A fitted model's guesses for known or invented materials:

When the Al12 In12 Pd9 Y4(100) surface in No. 4 is calculated with ML-r2SCAN meta-GGA, the work function is 4.25 eV.
When the (101) surface of Sc3Ti3Te2C in I4 is calculated with ML-DFT (PBEsol), the work function is 3.37 eV.